According to ML-r2SCAN+rVV10, 2L-CrSiTe3 (remark: this method failed a lab check) has a work of separation of 0.27 J/m2.
At the ML-r2SCAN+rVV10 level, 2L-HfOCl (remark: this method failed a lab check) shows a work of separation of 0.24 J/m2.
According to ML-r2SCAN+rVV10, 2L-VSbS3 (remark: this method failed a lab check) has a work of separation of 0.34 J/m2.
According to ML-r2SCAN+rVV10, bilayer ZrSiTe4 (remark: this method failed a lab check) has a work of separation of 0.34 J/m2.
At the ML-r2SCAN+rVV10 level, 2L-MgGa2Se4 (remark: this method failed a lab check) shows a work of separation of 0.25 J/m2.
At the ML-r2SCAN+rVV10 level, 2L-ZrTeS (remark: this method failed a lab check) shows a work of separation of 0.28 J/m2.
According to ML-r2SCAN+rVV10, 2L-YOBr (remark: this method failed a lab check) has a work of separation of 0.24 J/m2.
At the ML-r2SCAN+rVV10 level, 2L-ZrTeS4 (remark: this method failed a lab check) shows a work of separation of 0.25 J/m2.